B₃Cs₉MgSe₁₂Zn₂ (No. 36) by ML-r2SCAN meta-GGA → electronic part of the relative permittivity (εel) 3.75